<!-- GeAl ML-estimated polycrystalline bulk modulus: 89 GPa -->
ML-estimated incompressibility [vanadium digermanide] = 146 GPa
Nominal ML-estimated bulk modulus of zinc gallium tin antimonide (ZnGaSnSb3): 59 GPa
As discussed, the ML-estimated bulk modulus K of Mn6FeSiC4 is 111 GPa.